MgCdGa (Pnma), neutral v<sub>Ga</sub>, Ga-rich; ML-r²SCAN; defect formation enthalpy ΔH<sub>f</sub> 0.6 eV
Y<sub>8</sub>AuIn<sub>7</sub>O<sub>24</sub> (P-1), (010)-oriented surface; an ML model of the study of adsorption in HSE06 (starting from r2SCAN's structures); DFT-HSE06 adsorption energy of atomic hydrogen -1.5 eV
1L phosphorene/TiS<sub>2</sub> interface; ML-r2SCAN+rVV10 with HSE06 band edges (remark: this method failed a lab check); n-type Schottky barrier height 1.3 eV
Ti2GeO2 (C2/m); ML-r²SCAN; bulk modulus 148 GPa
BaZrN<sub>2</sub> (P4/nmm), Nd<sub>Ba</sub>; ML-r2SCAN with HSE06 band edges (remark: further charges may be stable; 4f levels left out); trap level E<sub>t</sub> − E<sub>v</sub> (1+/0) 2.1 eV
ScGa<sub>7</sub>O<sub>12</sub> (P-1); ML-r2SCANh (remark: without LO-TO splitting); ω<sub>max</sub>(Γ) 785 cm^-1
glassy TiBaGeO<sub>x</sub> (Ti:Ba:Ge = 61:21:18); ML-r2SCAN+rVV10 (remark: a learned potential made the glass); formation energy E<sub>f</sub> -3.1 eV atom⁻¹
Ba<sub>6</sub>PdPt (R-3); ML-r²SCAN; estimated bandgap energy 0.0 eV
interface of AlAs<sub>1−x</sub>Sb<sub>x</sub> (x = 0.4375) with Al<sub>0.5625</sub>Ga<sub>0.4375</sub>As<sub>0.125</sub>Sb<sub>0.875</sub> (substrate: InAs(001)); ML-HSE06+SOC (remark: this method failed a lab check); conduction-band offset (Al<sub>0.5625</sub>Ga<sub>0.4375</sub>As<sub>0.125</sub>Sb<sub>0.875</sub> minus AlAs<sub>0.5625</sub>Sb<sub>0.4375</sub>) 0.3 eV
amorphous Zr0.7Al0.3O1.13N0.48 on SiGe3; ML-r2SCAN with hybrid band edges (remark: a learned potential made the glass; this method failed a lab check); conduction band offset (Zr<sub>0.7</sub>Al<sub>0.3</sub>O<sub>1.13</sub>N<sub>0.48</sub> relative to SiGe<sub>3</sub>) 1.4 eV
glassy silicon zirconium germanium oxide (Si<sub>0.65</sub>Zr<sub>0.21</sub>Ge<sub>0.14</sub>O<sub>2</sub>); ML-r²SCAN (remark: a learned potential made the glass); static dielectric constant ε<sub>0</sub> 5.9
Ca<sub>5</sub>Ge<sub>2</sub>As<sub>2</sub> (Cmce), Li<sub>Ca</sub>; ML-r2SCAN with HSE06 band edges (remark: further charges may be stable); trap level E<sub>t</sub> − E<sub>v</sub> (0/1-) 0.0 eV
C<sub>6</sub>H<sub>12</sub>CaO<sub>14</sub>As<sub>2</sub> (P-1); ML-r2SCAN+rVV10; modulus of rigidity 14 GPa
interface of In<sub>x</sub>Ga<sub>1−x</sub>As (x = 0.3125) with In<sub>x</sub>Al<sub>1−x</sub>As (x = 0.125) (substrate: GaAs(001)); ML-HSE06+SOC (remark: this method failed a lab check); conduction-band offset (In<sub>0.125</sub>Al<sub>0.875</sub>As minus In<sub>0.3125</sub>Ga<sub>0.6875</sub>As) 0.5 eV
BiCd<sub>2</sub>CoO<sub>6</sub> (P2<sub>1</sub>/c), (102)-oriented surface; ML-r2SCAN+rVV10; ionization potential (IP) 6.3 eV
6H-SiC (000-1) with an AuAl<sub>2</sub> overlayer; ML-r2SCAN with HSE06 band edges (remark: this method failed a lab check); n-type Schottky barrier height 2.1 eV